According to ML-r²SCAN with HSE06 band edges, Ge (111) contacted by YGa6 (remark: this method failed a lab check) has an Ec − EF at the interface of 0.41 eV.